ML-r²SCAN+rVV10 gives RbAgH2Br4 (I222) an electron effective mass m* of 0.4 m_e. ML-DFT-r2SCAN predicts that cesium lithium hafnium oxide (CsLiHfO3) (Cmcm, no. 63) has an electron effective mass m* of 0.8 m_e. ML-r²SCAN+U predicts that KGaVF6 (P-1) has an electron effective mass m* of 0.6 m_e. ML-r²SCAN+U+rVV10 predicts that thallium cobalt chloride (Tl2CoCl4) (P21/m, no. 11) has an electron effective mass m* of 16 m_e. ML-r²SCAN+rVV10 predicts that sodium trichloride (Pnma, no. 62) has an electron effective mass m* of 4 m_e. ML-r²SCAN+rVV10 predicts that K3Tb2CeS6 (C2/m) has an electron effective mass m* of 0.9 m_e. ML-r²SCAN+rVV10 gives ZnGaTeSe (I212121, no. 24) an electron effective mass m* of 0.19 m_e. ML-DFT-r2SCAN predicts that RbK3Sr2Sn2 (Pm) has an electron effective mass m* of 0.23 m_e. ML-DFT-r2SCAN gives PbZnBP2O9 (P-1, no. 2) an electron effective mass m* of 6 m_e. ML-r²SCAN+rVV10 predicts that potassium lithium osmium bromide (KLiOsBr6) (P-31c, no. 163) has an electron effective mass m* of 12 m_e. ML-r²SCAN+rVV10 gives C14H14CoO7 (C2/c, no. 15) an electron effective mass m* of 8 m_e. ML-r²SCAN+U gives potassium indium oxide (K2InO4) (Pnma, no. 62) an electron effective mass m* of 6 m_e.